Within ML-DD-RSH-CAM, antisite Th on the Ba sublattice in rhombohedral barium thorium oxide (R3̄c) (remark: further charges may be stable) is found to have an acceptor ionization energy (-1/0) of 5.94 eV.

Within ML-r2SCAN and r2SCAN+rVV10, AgCd2GaTe4 (No. 82) is found to have a static relative permittivity of 11.4.